ML estimates

C2SiTa8Zr (No. 156), vacancy-mediated Ta self-diffusion, path: the easiest by ML-r2SCAN on a learned potential's paths -> diffusion energy barrier 2.1 eV
K2Pb2Si2O7 (P-3), (21-30) surface by ML-r²SCAN -> VBM depth below vacuum 5.1 eV
GaNbMoO7 (Imm2) by ML-r2SCAN+rVV10 -> predicted band gap 2.2 eV
TiAl(101)/B-terminated HfB2(0001) (aluminium diboride type) interface by ML-r2SCAN+rVV10 (remark: this method failed a lab check) -> separation work 5.4 J m⁻²
C9Mg24N4 (No. 164) by ML-HSE -> predicted band gap 1.1 eV
Ba2O3Sn (No. 62), point defect Ti_Sn, under the most favorable growth conditions for the defect by ML-r2SCAN with HSE06 band edges (remark: further charges may be stable) -> energy of defect formation with the Fermi level at the gap centre 1.9 eV
niobium oxyphosphate (No. 14), (10-1) surface, from the bulk band edges by ML-r²SCAN -> VBM depth below vacuum 9.4 eV
lithium ditellurite (No. 4), temperature: 300 by ML-r²SCAN -> κ_L (avg., isotopically pure, 300 K, r2SCAN-BTE) 1.8 W/mK